MnGa2Se4 (manganese gallium selenide) [#121] by ML-r2SCAN+rVV10 shifted to the HSE06 gap => refractive index at 589 nm 2.83
SrZnOsO6 [P312] by ML-r2SCAN+U shifted to the HSE06 gap => refractive index at 589 nm 2.83
CaLaVCoO6 [#7] by ML-r2SCAN+U shifted to the HSE06 gap => refractive index at 589 nm 2.45
KLiGeF6 [#149] by ML-r2SCAN+rVV10 shifted to the HSE06 gap => refractive index at 589 nm 1.37
C8H10CdRb2N2 [#15] by ML-r2SCAN+rVV10 shifted to the HSE06 gap => refractive index at 589 nm 1.64
SrLaPdRuO6 [#1] by ML-r2SCAN shifted to the HSE06 gap => refractive index at 589 nm 3.44
RbClF2 [#166] by ML-r2SCAN shifted to the HSE06 gap => refractive index at 589 nm 1.57
MgCoSi2O6 [#61] by ML-r2SCAN+U shifted to the HSE06 gap => refractive index at 589 nm 1.70
Ca3(AsO4)4(O2)2 [#2] by ML-r2SCAN shifted to the HSE06 gap => refractive index at 589 nm 1.63
Cr2Ni3SnWO14 [P1] by ML-r2SCAN+U shifted to the HSE06 gap => refractive index at 589 nm 2.60
La2W2O7 [#88] by ML-r2SCAN+U shifted to the HSE06 gap => refractive index at 589 nm 2.18
CsSr4GeCl3F2 [#81] by ML-r2SCAN+rVV10 shifted to the HSE06 gap => refractive index at 589 nm 2.62
C10H14O4Pd [#14] by ML-r2SCAN+rVV10 shifted to the HSE06 gap => refractive index at 589 nm 1.79
Co4As2C3O13 [Pnnm] by ML-r2SCAN+U => refractive index at 589 nm 1.99
ZrTeS4 [#12] by ML-r2SCAN+rVV10 shifted to the HSE06 gap => refractive index at 589 nm 4.47
BaMnSeO6 [#163] by ML-r2SCAN+U shifted to the HSE06 gap => refractive index at 589 nm 2.06